Machine-learning estimates, not calculations

## baddeleyite-type HfO2, N on O's site next to a vacancy of O
ML-estimated HSE06 results
binding energy (positive if they attract) (N_O(-1) + v_O(0) → N_O–v_O(-1)): 0.08 eV